Machine-learning estimates, not calculations

P4/mmm NbRu(111) on C2/m CuAl(10-1) / ML-predicted r2SCAN+rVV10 / work of separation: 4.46 J/m²